ML estimates:

We ran ML-r²SCAN on Ir and Si on each other's sites in BaIr2Si2 (#139) (charge: 0) and found that its ΔE for site exchange of a nearby atom pair is 4.36 eV.

We ran ML-r²SCAN on Cu and La on each other's sites in CuLaS3 (#167) (charge: 0) and found that its ΔE for site exchange of a nearby atom pair is 3.25 eV.

When C and N on each other's sites in C3Ge3N16Si6 (#164) (charge: 0) is calculated with ML-r²SCAN, the ΔE for site exchange of a nearby atom pair is 2.27 eV.

We ran ML-r²SCAN on La and Ti on each other's sites in CLaTi3 (#221) (charge: 0) and found that its ΔE for site exchange of a nearby atom pair is 2.74 eV.